compound  theory  remark  gravimetric density [g/cm3]
amorphous Ag0.08Si0.53S0.39  ML-r2SCAN+rVV10  a learned potential made the glass  2.91